Surrogate-model predictions

ML-predicted r²SCAN+rVV10 predicts that Mo2GaC(0001) on top of CoGe2(201) has a work of separation per unit area of 4.24 J/m².
ML-predicted r²SCAN+rVV10 predicts that LiF(100) on top of Sb2TeSe2(0001) has a work of separation per unit area of 0.24 J/m².
ML-predicted r²SCAN+rVV10 gives SiGe(110) on top of tetragonal BaTiO3(100) a work of separation per unit area of 1.07 J/m².
ML-predicted r²SCAN+rVV10 gives Pm-3m YZn(111) on R-3c Ga2O3(0001) (remark: this method failed a lab check: work of separation) a work of separation per unit area of 3.7 J/m².
ML-predicted r²SCAN+rVV10 predicts that TaB(010) on top of BAs(100) (remark: this method failed a lab check: work of separation) has a work of separation per unit area of 4.37 J/m².
ML-predicted r²SCAN+rVV10 predicts that AlTi4N3(0001) on top of SiO2(110) (I-42d) (remark: this method failed a lab check: work of separation) has a work of separation per unit area of 2.88 J/m².
ML-predicted r²SCAN+rVV10 predicts that SrGa4(112) on top of ZnTe(100) (remark: this method failed a lab check: work of separation) has a work of separation per unit area of 0.9 J/m².
ML-predicted r²SCAN+rVV10 predicts that Ag2BaSnSe4(001) on top of Ba2ZnSb2(010) has a work of separation per unit area of 0.64 J/m².